Surrogate-model predictions

lithium(111) [Im-3m]/lithium phosphide (0001) [P63/mmc] stack / estimated r2SCAN+rVV10 (remark: this method failed a lab check: work of separation) / work of separation (WoS): 0.82 J/m²
P21/m TiS3(10-1) on R-3c GaF3(10-14) / estimated r2SCAN+rVV10 / work of separation (WoS): 0.49 J/m²
barium titanate (100) [P4mm]/potassium bromide (100) [Fm-3m] stack / estimated r2SCAN+rVV10 / work of separation (WoS): 0.46 J/m²
hafnium triselenide (101) [P21/m]/strontium manganite (100) [Pm-3m] stack / estimated r2SCAN+rVV10 / work of separation (WoS): 0.76 J/m²
potassium(110) [Im-3m]/CaZnF4(001) [I41/a] stack / estimated r2SCAN+rVV10 (remark: this method failed a lab check: work of separation) / work of separation (WoS): 0.42 J/m²
P42/mnm FeGa3(101) on Pm-3m KHgF3(110) / estimated r2SCAN+rVV10 / work of separation (WoS): 2.26 J/m²
magnesium(0001) [P63/mmc]/LaPt2(100) [Fd-3m] stack / estimated r2SCAN+rVV10 / work of separation (WoS): 2.26 J/m²
Ag2BaGeS4(100) [I-42m]/silver thioarsenate (010) [Pmn21] stack / estimated r2SCAN+rVV10 / work of separation (WoS): 0.46 J/m²
Imma BaAg2(011) on P3121 BiPO4(10-10) / estimated r2SCAN+rVV10 (remark: this method failed a lab check: work of separation) / work of separation (WoS): 1.35 J/m²
CoSn(10-10) [P6/mmm]/Ta2AlC(0001) [P63/mmc] stack / estimated r2SCAN+rVV10 / work of separation (WoS): 4.59 J/m²
scandium(0001) on tantalum monoboride (101) (CrB type) / estimated r2SCAN+rVV10 (remark: this method has passed no lab check, and failed one on pairs that react) / interfacial cleavage energy: 3.69 J/m²
R-3m KTbS2(0001) on P-3m1 La2O3(01-11) / estimated r2SCAN+rVV10 / work of separation (WoS): 0.34 J/m²
bismuth oxyselenide (101) [I4/mmm]/ScAl3C3(0001) [P63/mmc] stack / estimated r2SCAN+rVV10 / work of separation (WoS): 2.02 J/m²
nickel fluoride (110) [P42/mnm]/tin diselenide (0001) [P-3m1] stack / estimated r2SCAN+rVV10 / work of separation (WoS): 0.27 J/m²
Fm-3m Pt(110) on Fm-3m Ar(100) / estimated r2SCAN+rVV10 (remark: this method failed a lab check: work of separation) / work of separation (WoS): 0.2 J/m²
P63/mmc Re(10-10) on R-3m RbDyO2(0001) / estimated r2SCAN+rVV10 (remark: this method failed a lab check: work of separation) / work of separation (WoS): 0.48 J/m²
yttrium dodecaboride (100) [Fm-3m]/AlGa3N4(010) [Cm] [wurtzite (11-20)] stack / estimated r2SCAN+rVV10 (remark: this method failed a lab check: work of separation) / work of separation (WoS): 3.38 J/m²
ruthenium diboride (001) [Pmmn]/germanium(100) [Fd-3m] stack / estimated r2SCAN+rVV10 (remark: this method failed a lab check: work of separation) / work of separation (WoS): 2.76 J/m²
I4/mmm NbGa3(112) on Im-3m Li(110) / estimated r2SCAN+rVV10 / work of separation (WoS): 1.92 J/m²
ZrRu(111) [Pm-3m]/BiTi8O7(010) [Cmmm] stack / estimated r2SCAN+rVV10 / work of separation (WoS): 2.99 J/m²
lanthanum(111) on yttrium fluoride (001) (β-YF3 type) / estimated r2SCAN+rVV10 (remark: this method failed a lab check: a work of adhesion's change between two substrates) / interfacial cleavage energy: 1.1 J/m²
Ir2Si(100) [Pnma]/CuAu3(100) [Pm-3m] stack / estimated r2SCAN+rVV10 / work of separation (WoS): 3.64 J/m²
V(110) on NiSi2(111) (fluorite structure) / estimated r2SCAN+rVV10 (remark: this method has passed no lab check, and failed one on pairs that react) / interfacial cleavage energy: 4.03 J/m²
tungsten carbide (11-20) [P-6m2]/iron platinum (100) [P4/mmm] stack / estimated r2SCAN+rVV10 / work of separation (WoS): 4.74 J/m²
silver(100) [Fm-3m]/SrGa4(101) [I4/mmm] stack / estimated r2SCAN+rVV10 / work of separation (WoS): 1.73 J/m²
ZrNi3(10-10) [P63/mmc]/thorium(100) [Fm-3m] stack / estimated r2SCAN+rVV10 / work of separation (WoS): 3.73 J/m²
YGe3(010) [Cmcm]/ruthenium ditelluride (100) [Pa-3] stack / estimated r2SCAN+rVV10 (remark: this method failed a lab check: work of separation) / work of separation (WoS): 1.8 J/m²
gallium arsenide (111)B [F-43m]/Cu2HgSiSe4(010) [Pmn21] stack / estimated r2SCAN+rVV10 / work of separation (WoS): 0.52 J/m²
P-31c Ti6O(0001) on Fm-3m PbS(100) / estimated r2SCAN+rVV10 (remark: this method failed a lab check: work of separation) / work of separation (WoS): 2.93 J/m²
Fm-3m Au(100) on R-3m AgInO2(01-12) / estimated r2SCAN+rVV10 (remark: this method failed a lab check: work of separation) / work of separation (WoS): 1.26 J/m²
thorium mononitride (100) [Fm-3m]/hafnium disilicide (010) [Cmcm] stack / estimated r2SCAN+rVV10 / work of separation (WoS): 3.92 J/m²
yttrium disilicide (001) [I41/amd]/cesium tellurium bromide (100) [Fm-3m] stack / estimated r2SCAN+rVV10 (remark: this method failed a lab check: work of separation) / work of separation (WoS): 0.24 J/m²